Predictions of a model fitted to DFT for known or invented materials:

With ML-r²SCAN with HSE06 band edges, we obtain for F at the O position in Zn2MgO3 (space group Imm2) (remark: further charges may be stable) a trap level Et − Ev (+/0) of 3.19 eV.
Calculations on Zn2O (space group P-4m2) with ML-r²SCAN yield a bulk elastic modulus of 92 GPa.
With ML-r²SCAN+rVV10 with HSE06 band edges, we obtain for interstitial P in K3InP2 (space group P-1) (in the growth that favours it most) (remark: further charges may be stable) an energy of defect formation with the Fermi level at the gap centre of 0.84 eV.
With ML-r²SCAN, we obtain for Sc6TeS2 (space group P21/c) an intrinsic resistivity at 300 K of 185 micro-ohm cm.
Calculations on iodine (I) (space group Cmce) with ML-r²SCAN yield an electronic part of the relative permittivity at the r²SCAN level of 7.93.
Calculations on CdBe2S3 (space group Cmme) with ML-HSE06 yield an estimated energy gap of 3.83 eV.
Calculations on Fe4ZnSiO8 (space group Imm2) with ML-r²SCAN yield an average linear thermal expansivity at T = 300 K of 6.2 ppm/K.
With ML-r²SCAN+D3, we obtain for germanium-silicon-tellurium-sulfur glass (14 at.% Ge, 9 at.% Si, 42 at.% Te and 35 at.% S) (remark: a learned potential made the glass) an estimated bandgap without tail states of 1.33 eV.